Estimated by a model fitted to DFT

compound, symmetry, case, functional, remark, result
θ-Al2O3, -, Si on Al's site next to interstitial Co, ML-estimated HSE06, -, energy released by the reaction Si_Al(+1) + Co_i(+2) → Si_Al–Co_i(+3) -1.14 eV
wurtzite BeO, P63mc, "interstitial Ni next to interstitial vanadium (V, which isn't a vacancy)", ML-estimated HSE06, shallow levels aren't counted, (+1/0) CTL below the CBM 2.76 eV
zinc-blende GaSb, F-43m, Na in place of one Ga atom paired with a Re_Ga substitution, ML-predicted HSE06, shallow levels aren't counted, thermodynamic charge transition level (-1/-2) from the valence band 0.67 eV
bixbyite In2O3, Ia-3, complex of a single Be atom replacing In and Mo occupying one In site at nearest-neighbour separation, ML-HSE06, shallow levels aren't counted, transition level above valence band (+2/+1) 2.06 eV
monoclinic ZrO2, P21/c, nearest-neighbor pair of interstitial O and an Al atom occupying a Zr site, estimated HSE06, -, binding energy at E_F = the host's own trapped hole's level 0.88 eV
α-quartz SiO2, -, P on Si's site next to S on O's site, estimated HSE06, -, binding energy with the Fermi level at the conduction band's bottom 1.2 eV
Si-I, -, first-neighbour pair formed by the Ga_Si substitutional defect and F substituting for Si, ML-HSE06, shallow levels aren't counted, position of the +2/+1 level above the VBM 0.5 eV
ZrSiO4, I41/amd, magnesium replacing a zirconium atom next to an yttrium atom occupying a zirconium site, ML-HSE06, -, "complex binding energy, Mg_Zr(0) + Y_Zr(-1) → Mg_Zr–Y_Zr(-1) 0.28 eV"